Estimated by a model fitted to DFT

Task: estimate the ML-predicted r²SCAN+rVV10 result for Ag2O3(110) on top of Bi2Se3O10(100).
Answer: ideal work of separation (W_sep) 0.7 J/m^2

Task: estimate the ML-predicted r²SCAN+rVV10 result for Fm-3m YSb(100) on Pa-3 ZnSe2(110) (remark: this method failed a lab check: work of separation).
Answer: ideal work of separation (W_sep) 0.9 J/m^2

Task: estimate the ML-predicted r²SCAN+rVV10 result for Hf(10-10) on top of AgInO2(01-12) (remark: this method failed a lab check: work of separation).
Answer: ideal work of separation (W_sep) 3.4 J/m^2

Q: What does ML-predicted r²SCAN+rVV10 give for the interface between CuZn(110) and ReB2(10−10) (remark: this method has passed no lab check, and failed one on pairs that react)?
A: The separation work is 3.8 J/m^2.